Machine-learning estimates, not calculations

formula	space group	system	method	remark	result
zinc-blende GaAs	-	complex of substitutional P on the As site and P occupying one Ga site at nearest-neighbour separation	ML-estimated HSE06	shallow levels aren't counted	energy of the +2/0 transition above the valence band top 0.59 eV
bixbyite Y2O3	-	Ca-on-Y substitution as a nearest neighbour of As at a site normally held by Y	ML-predicted HSE06	shallow levels aren't counted	E(+2/+1) − E_VBM 0.52 eV
polar orthorhombic HfO2	-	interstitial N directly beside the Li_Hf substitutional defect	surrogate HSE06	shallow levels aren't counted	+2/+1 thermodynamic level (from VBM) 1.45 eV
beta-Si3N4	-	Li_i defect paired with a single Mg atom replacing Si at nearest-neighbour distance	ML-predicted HSE06	shallow levels aren't counted	+1/0 level, VBM-referenced 0.06 eV
bixbyite In2O3	-	first-neighbour pair formed by the Cu_i defect and the Se_O substitutional defect	surrogate HSE06	shallow levels aren't counted	thermodynamic +6/+5 level above the valence band 0.09 eV
α-quartz SiO2	-	K_i interstitial beside a Si vacancy	ML-HSE06	shallow levels aren't counted	(+1/0) level measured from the valence band maximum 2.05 eV
rutile TiO2	-	Mo on Ti's site next to interstitial Mn	ML-predicted HSE06	shallow levels aren't counted	thermodynamic charge transition level (+6/+5) from the valence band 0.9 eV
monoclinic ZrO2	P21/c	Sn at a site normally held by Zr as a nearest neighbour of one As atom in place of a host O atom	ML-predicted HSE06	shallow levels aren't counted	+2/+1 level relative to the VBM 2.29 eV
Hf0.5Zr0.5O2 in hafnia's polar orthorhombic form, with Hf and Zr in alternate (001) planes	-	Cu on Zr's site next to Si on Zr's site	ML-predicted HSE06	shallow levels aren't counted	transition level above valence band (+2/+1) 0.45 eV
4H-SiC	-	Se at a site normally held by Si immediately neighbouring interstitial C	ML-predicted HSE06	shallow levels aren't counted	position of the 0/-1 level above the VBM 3.03 eV
zinc-blende InP	-	B_In-C_P pair	surrogate HSE06	shallow levels aren't counted	+2/-1 thermodynamic level (from VBM) 0.04 eV
A-type La2O3	-	Si_O substitutional defect with Fe occupying one La site as its nearest neighbour	surrogate HSE06	shallow levels aren't counted	transition level above valence band (+3/+1) 2.84 eV